Estimates from a network trained on simulations for materials that may not exist:

Formula  Symmetry  Case  Functional  Remark  Result
Au17P8  Fm-3m  (1 1 1) surface  ML-DFT (r2SCAN)  -  electron work function 5.19 eV
hexagonal Ho (0001) deposited on rhombohedral PdCoO2 (01-15)  -  -  ML-r2SCAN+rVV10  this method failed a lab check  interfacial work of separation 4.95 J m-2
monoclinic Nb2O5 (100)/monoclinic BiScO3 (010) heterointerface  -  -  ML-r2SCAN+rVV10 with HSE06 band edges  -  valence band lineup (film measured from the substrate) -0.62 eV
TlCu2SnBr8  P-1  -  ML-hybrid DFT (HSE06)  -  predicted VBM–CBM gap 0.72 eV
Ti2Co6B  Fm-3m  (3 1 1) surface  ML-DFT (r2SCAN)  -  electron work function 4.37 eV
BaUAl5Pb  Pnma  -  ML-DFT (r2SCAN)  -  predicted VBM–CBM gap 0.00 eV
Ge25Te20S55 glass  -  -  ML-hybrid DFT (HSE06)  a learned potential made the glass  predicted gap without tail states 2.31 eV
amorphous Sn55In23Si12W10 oxide  -  -  ML-DFT (r2SCAN)  a learned potential made the glass  static dielectric constant ε_0 13.6
Pb (110)/monolayer HfS2  -  -  ML-r2SCAN+rVV10 with HSE06 band edges  this method failed a lab check  n-type Schottky barrier 0.24 eV
Zr3Ni8Ag  R3m  -  ML-r2SCAN, quasi-harmonic to first order  -  α_V/3 at 300 K (r2SCAN) 10.2 ppm/°C
orthorhombic ZrTe5 (021)/hexagonal AlN (11-20) interface, coincidence cell 2  -  -  ML-r2SCAN+rVV10 with HSE06 band edges  this method failed a lab check  n-type Schottky barrier 3.15 eV
Pb2WO5  C2/m  (1 1 0) surface  an ML model of the study of adsorption in HSE06 (starting from r2SCAN's structures)  -  OH adsorption energy (HSE06) 2.19 eV
Mg8Cd3VS12  P1  -  ML-DFT (r2SCAN)  -  predicted VBM–CBM gap 1.24 eV
YBO2S  Cmc21  Se(i) center, in the growth that favours it most  ML-r2SCAN with HSE06 band edges  further charges may be stable  defect formation energy at mid-gap 2.37 eV
Li3Mn9As2O20  Cm  at 300 K  ML-r2SCAN+U  -  lattice thermal conductivity κ_l in the absence of isotopic disorder 6.0 W m⁻¹ K⁻¹
palladium in iridium at 600 K  -  -  ML-DFT (r2SCAN)  -  ΔG_seg (bulk → GB) -0.34 eV
Zr4AuZn  P4/mmm  -  ML-DFT (r2SCAN)  -  shear modulus G 45.3 GPa
Sn46Se38S16 glass  -  -  ML-r2SCAN with HSE06's shift  a learned potential made the glass; this method failed a lab check  predicted Tauc gap 0.94 eV
PbMgGeS4  I-4  N(S) center  ML-hybrid DFT (HSE06)  further charges may be stable  (0/-1) level relative to the valence band maximum 0.61 eV
CaNi2Ga5  Immm  -  ML-DFT (r2SCAN)  -  plasma frequency 5.16 eV
tetragonal TaAs (001)/hexagonal WSe2 (0001) interface  -  -  ML-r2SCAN+rVV10 with HSE06 band edges  this method failed a lab check  n-type Schottky barrier 0.56 eV
ordered SrSe0.5S0.5  R-3m  -  ML-hybrid DFT (HSE06)  -  predicted VBM–CBM gap 3.15 eV
Sr2(PO3)(PO4)  Cm  -  ML-DFT (r2SCAN)  -  ion-clamped dielectric constant 2.54
Ba3Ag4  I4/mmm  -  ML-DFT (r2SCAN)  -  formation energy per atom -0.19 eV per atom